Estimates, from a fitted model

For each compound: ML-estimated room-temperature thermal conductivity [W m⁻¹ K⁻¹]; ML-estimated melting temperature T_m [K]
Ia-3d Al5In3O12 8 2100
Ga<sub>5</sub>Sb<sub>3</sub> 16 610
R-3 Se0.3O0.7 2.0 420
HfAs2N4 8 1400
Cs<sub>3</sub>Br<sub>0.06</sub>Bi<sub>2</sub>I<sub>6</sub>Cl<sub>2.94</sub> 0.20 850
K<sub>6</sub>FeAs<sub>2</sub> (P-62m, #189) 1.1 930
Li2MnSiSe4 2.1 1100
ZnSi<sub>0.4</sub>Sn<sub>0.6</sub>AsP 4.1 1200
Rb<sub>4</sub>Pt<sub>2</sub>PbI<sub>12</sub>Cl<sub>2</sub> 0.37 670
NaAg<sub>3</sub>Se<sub>2</sub> (C2/m, #12) 0.36 1000
EuMg<sub>3</sub>Ge<sub>2</sub> 2.8 1400
Sc<sub>0.9</sub>Er<sub>0.1</sub>BO<sub>3</sub> 12 1900
Sn<sub>1.03</sub>Te<sub>0.94</sub>Ba<sub>0.06</sub> 1.6 1000
LiLu(WO<sub>4</sub>)<sub>2</sub> 3.1 1500
K<sub>2</sub>PbMo<sub>2</sub>O<sub>8</sub> 1.3 1100
RbY(MoO<sub>4</sub>)<sub>2</sub> 2.6 1400
KLa<sub>0.9</sub>V<sub>0.1</sub>Se<sub>4</sub> 0.9 1100
TaSeO 6.9 1600
Be3Al2Ge3AsP7 19 1600
Ba<sub>0.13</sub>Sr<sub>0.87</sub>F<sub>2</sub> 3.8 1600
AuMgBi 12 900
Hg<sub>2</sub>S<sub>2</sub>N<sub>2</sub>O 1.1 630
LiY<sub>0.6</sub>Lu<sub>0.4</sub>F<sub>4</sub> 4.3 1100
Pb<sub>0.57</sub>Sr<sub>0.43</sub>S 1.2 1500